# Estimates from a network trained on simulations for real and hypothetical materials

[ML-r²SCAN+rVV10] MgSe (F-43m) (remark: without LO-TO splitting): ω_max(Γ) = 278 cm^-1
[ML-DFT (r2SCAN)] trigonal Co2Cd4TlLi2NaS8 (P-3m1, No. 164) (remark: without LO-TO splitting): ω_max(Γ) = 408 cm^-1
[ML-r²SCANh] rhombohedral Ba4Sb2Te2O13 (R3m, No. 160) (remark: without LO-TO splitting): ω_max(Γ) = 777 cm^-1
[ML-r²SCAN+rVV10] RbAlS2 (R-3m) (remark: without LO-TO splitting): ω_max(Γ) = 421 cm^-1
[ML-r²SCAN+U] triclinic Sn3MnCsO8 (P1, No. 1) (remark: without LO-TO splitting): ω_max(Γ) = 714 cm^-1
[ML-DFT (r2SCAN)] triclinic AgCuLi11NaF15 (P-1, No. 2) (remark: without LO-TO splitting): ω_max(Γ) = 563 cm^-1
[ML-DFT (r2SCAN)] cubic Zr3GeO8 (P-43m, No. 215) (remark: without LO-TO splitting): ω_max(Γ) = 765 cm^-1
[ML-DFT (r2SCAN)] tetragonal Ag14Fe7Cr3P15 (I4/mmm, No. 139) (remark: without LO-TO splitting): ω_max(Γ) = 433 cm^-1
[ML-DFT (r2SCAN)] trigonal Ga4BaO7 (P-31c, No. 163) (remark: without LO-TO splitting): ω_max(Γ) = 797 cm^-1
[ML-DFT (r2SCAN)] orthorhombic TaY3S7 (C222_1, No. 20) (remark: without LO-TO splitting): ω_max(Γ) = 422 cm^-1
[ML-DFT (r2SCAN)] Ca3Mn3Ga6CO20 (P-1) (remark: without LO-TO splitting): ω_max(Γ) = 1187 cm^-1
[ML-DFT (r2SCAN)] rhombohedral OsTc2MgRb4F18 (R-3, No. 148) (remark: without LO-TO splitting): ω_max(Γ) = 646 cm^-1
[ML-r²SCAN+rVV10] cubic ThHgTe2 (Fm-3m, No. 225) (remark: without LO-TO splitting): ω_max(Γ) = 126 cm^-1
[ML-DFT (r2SCAN)] tetragonal Zn2Ta3 (P4/mbm, No. 127) (remark: without LO-TO splitting): ω_max(Γ) = 277 cm^-1
[ML-DFT (r2SCAN)] orthorhombic Ti3La2O9 (Pmmm, No. 47) (remark: without LO-TO splitting): ω_max(Γ) = 829 cm^-1
[ML-r²SCAN+U] ScGaF6 (R-3) (remark: without LO-TO splitting): ω_max(Γ) = 625 cm^-1
[ML-r²SCAN+U] triclinic YTiP2O8 (P1, No. 1) (remark: without LO-TO splitting): ω_max(Γ) = 1153 cm^-1
[ML-DFT (r2SCAN)] MgSc2ZnCu2 (P-3m1) (remark: without LO-TO splitting): ω_max(Γ) = 261 cm^-1
[ML-DFT (r2SCAN)] cubic Cu2Zr (Fd-3m, No. 227) (remark: without LO-TO splitting): ω_max(Γ) = 275 cm^-1
[ML-r²SCAN+U] monoclinic CrZr2O6 (P2_1/c, No. 14) (remark: without LO-TO splitting): ω_max(Γ) = 757 cm^-1
[ML-r²SCAN+rVV10] SrAg2GeTeS3 (P1) (remark: without LO-TO splitting): ω_max(Γ) = 377 cm^-1
[ML-r²SCAN+U] cubic PbTcSrBa2C2O12 (Fm-3m, No. 225) (remark: without LO-TO splitting): ω_max(Γ) = 1280 cm^-1
[ML-r²SCAN+rVV10] orthorhombic BaKPS4 (Pnma, No. 62) (remark: without LO-TO splitting): ω_max(Γ) = 582 cm^-1
[ML-r²SCAN+rVV10] tetragonal ZnCd2MgTe4 (I-4, No. 82) (remark: without LO-TO splitting): ω_max(Γ) = 257 cm^-1